crystal; symmetry; functional; result
HfNaIr; I4mm; ML-r2SCAN; plasma frequency 2.73 eV
CoNi14As; I4/mmm; ML-r2SCAN; plasma frequency 4.22 eV
Sr2PdZn; R3m; ML-r2SCAN; plasma frequency 3.94 eV
Mg6Si5Cu; Immm; ML-r2SCAN; plasma frequency 6.44 eV
ScTa6Sn6; P6/mmm; ML-r2SCAN; plasma frequency 2.46 eV
Ca2Os4Si5; Ibam; ML-r2SCAN, from the Fermi surface; mean free-carrier plasma frequency ωpl 1.78 eV
Zr6CoRu; Pm; ML-r2SCAN; plasma frequency 2.33 eV
PdPt2Sn; Imma; ML-r2SCAN; plasma frequency 2.09 eV
HfRhIrPt; Pmmm; ML-r2SCAN; plasma frequency 5.59 eV
Ca5Cu3; I4/mcm; ML-r2SCAN; plasma frequency 2.96 eV
La6GeSb2Se3; C2/m; ML-r2SCAN+rVV10; plasma frequency 3.32 eV
La6FeGa2; P-62m; ML-r2SCAN; plasma frequency 1.94 eV
ordered SrCaMg5In2.5Ga2.5; Pmmm; ML-r2SCAN; plasma frequency 4.12 eV
Co4Pb; P2/m; ML-r2SCAN; plasma frequency 4.61 eV
Ta5Mo4Ir; P4/mmm; ML-r2SCAN; plasma frequency 5.07 eV
ordered Ba0.5Ca2.5Zn2; P4/mmm; ML-r2SCAN; plasma frequency 4.13 eV